Task: estimate the ML-r²SCAN+rVV10 result for monolayer SnO on AuAl2(111).
Answer: unrelaxed work of separation 0.81 J/m²

Q: What does ML-r²SCANh give for La2O3 [Pnma, no. 62]?
A: The static dielectric constant is 32.6.